Surrogate-model predictions

monoclinic HfO2 (P21/c), Lu atom occupying a Hf site paired with a Sn_Hf substitution by estimated HSE06 (remark: shallow levels aren't counted) → transition level above valence band (-1/-3) 4.73 eV
rutile GeO2 (P42/mnm), Sn on Ge's site next to Zn on Ge's site by estimated HSE06 → binding energy associated with Sn_Ge(0) + Zn_Ge(-1) → Sn_Ge–Zn_Ge(-1) 0.12 eV